The following values are all machine-learning estimates of the named functional's results, rather than calculations or measurements. Some random noise has been added.

In the case of the Zr interstitial sitting between the Yb (fcc) film and the SiGe(001) surface (remark: an idealized interface), the energy of segregation (dopant at the optimal interface site minus dopant in the semiconductor) from estimated r2SCAN is -1.4 eV.
The estimated r2SCAN result for the best-site segregation energy of interstitial Na at the interface that Si(001) forms with TiNi2Ga (relaxed from COD 1522461) (remark: an idealized interface) is about -0.9 eV.
Estimated r2SCAN predicts the bulk-to-interface transfer energy (dopant energy at the best interface site minus that in the semiconductor) for substitutional B at the interface of Si(001) with an overlayer of YZn (remark: an idealized interface) to be -0.7 eV.
Property: best-site segregation energy; system: an extra Au atom between lattice sites at the buried interface of Ni2B-covered Ge(111) (remark: an idealized interface); estimated r2SCAN value: -1.3 eV.
[estimated r2SCAN] The segregation energy (negative when the best interface site is more stable than a site inside the semiconductor) for an interstitial Zn atom in the interfacial region of Ca/SiGe(110) (remark: an idealized interface) is -2.2 eV.
Estimated best-site segregation energy (interface minus semiconductor interior) for YSi on Ge(110) with substitutional Se on the Ge site at the interface (remark: an idealized interface) (estimated r2SCAN): about -3.06 eV.
The short answer is that the estimated r2SCAN segregation energy (best interface site versus semiconductor bulk, negative values favour pile-up) for Be on the Si sublattice at the interface between ScP and Si(001) (remark: an idealized interface) is -2.2 eV.
Estimated best-site segregation energy (interface minus semiconductor interior) for one Sb atom in place of a host Si atom at the interface of IrSn2 on Si(110) (remark: an idealized interface) (estimated r2SCAN): -0.59 eV.
Modelling the Ag interstitial at an interface site in the ScIr (relaxed from COD 1537629)/Si(111) stack (remark: an idealized interface) with estimated r2SCAN, one finds that the interface segregation energy (lowest-energy interface site minus semiconductor bulk site) is -2.1 eV.
Property: segregation energy (dopant energy at the best interface site minus that inside the semiconductor); system: an extra B atom between lattice sites at the interface that Ge(001) forms with amorphous Al0.8Y0.2O1.5 (remark: an idealized interface; a learned potential made the glass); estimated r2SCAN value: -2.0 eV.
Our estimated r2SCAN estimate of the dopant segregation energy for substitutional S at the plane of contact between Re and Si(001) (remark: an idealized interface) is -1.6 eV.
